Values estimated by a neural network for materials that may not exist (not first-principles results):

[an ML model of a dielectric-dependent hybrid + SOC] LaAlxLu1−xO3 (x = 0.75)/KTaxNb1−xO3 (x = 0.75) heterostructure, strained to CaZrO3 (001) (remark: this method failed a lab check): VBM of LaAl0.75Lu0.25O3 relative to KTa0.75Nb0.25O3 = 0.20 eV
[an ML model of a dielectric-dependent hybrid + SOC] β-Al0.25In0.5Ga1.25O3/β-AlInxGa1−xO3 (x = 0.5) heterostructure, strained to β-Al0.75In0.5Ga0.75O3 (010) (remark: this method failed a lab check): VBM of β-Al0.25In0.5Ga1.25O3 relative to β-AlIn0.5Ga0.5O3 = 0.19 eV
[an ML model of a dielectric-dependent hybrid + SOC] β-(AlxIn1−x)2O3 (x = 0.75)/β-AlInxGa1−xO3 (x = 0.5) heterostructure, strained to β-Ga2O3 (010) (remark: this method failed a lab check): VBM of β-Al1.5In0.5O3 relative to β-AlIn0.5Ga0.5O3 = -0.18 eV
[an ML model of a dielectric-dependent hybrid + SOC] β-AlGaO3/β-Al0.75In0.5Ga0.75O3 heterostructure, strained to β-Al0.75Ga1.25O3 (001) (remark: this method failed a lab check): VBM of β-AlGaO3 relative to β-Al0.75In0.5Ga0.75O3 = -0.34 eV
[an ML model of a dielectric-dependent hybrid + SOC] BiGaO3/AgNbO3 heterostructure, strained to SrTiO3 (001) (remark: this method failed a lab check): VBM of BiGaO3 relative to AgNbO3 = -0.01 eV
[an ML model of a dielectric-dependent hybrid + SOC] β-(AlxGa1−x)2O3 (x = 0.375)/β-(InxGa1−x)2O3 (x = 0.125) heterostructure, strained to β-AlIn0.25Ga0.75O3 (−201) (remark: this method failed a lab check): VBM of β-Al0.75Ga1.25O3 relative to β-In0.25Ga1.75O3 = -0.27 eV
[an ML model of a dielectric-dependent hybrid + SOC] BiScO3/AgTaO3 on GdScO3(001) (remark: this method failed a lab check): VBM of BiScO3 relative to AgTaO3 = 0.19 eV
[an ML model of a dielectric-dependent hybrid + SOC] β-Al1.25In0.25Ga0.5O3/β-(InxGa1−x)2O3 (x = 0.25) heterostructure, strained to β-Al1.25Ga0.75O3 (001) (remark: this method failed a lab check): VBM of β-Al1.25In0.25Ga0.5O3 relative to β-In0.5Ga1.5O3 = -0.39 eV
[an ML model of a dielectric-dependent hybrid + SOC] β-(AlxGa1−x)2O3 (x = 0.375)/β-(InxGa1−x)2O3 (x = 0.25) heterostructure, strained to β-Al0.5Ga1.5O3 (001) (remark: this method failed a lab check): VBM of β-Al0.75Ga1.25O3 relative to β-In0.5Ga1.5O3 = -0.24 eV
[an ML model of a dielectric-dependent hybrid + SOC] β-Al1.25Ga0.75O3/β-Al1.5In0.25Ga0.25O3 on β-Al0.25Ga1.75O3(−201) (remark: this method failed a lab check): VBM of β-Al1.25Ga0.75O3 relative to β-Al1.5In0.25Ga0.25O3 = -0.12 eV
[an ML model of a dielectric-dependent hybrid + SOC] β-Al0.75Ga1.25O3/β-Al0.75In0.25GaO3 on β-Al0.5Ga1.5O3(−201) (remark: this method failed a lab check): VBM of β-Al0.75Ga1.25O3 relative to β-Al0.75In0.25GaO3 = -0.21 eV
[an ML model of a dielectric-dependent hybrid + SOC] KxAg1−xNbO3 (x = 0.5)/KNbxSb1−xO3 (x = 0.75) heterostructure, strained to BiAl0.25Sc0.75O3 (001) (remark: this method failed a lab check): VBM of K0.5Ag0.5NbO3 relative to KNb0.75Sb0.25O3 = 0.62 eV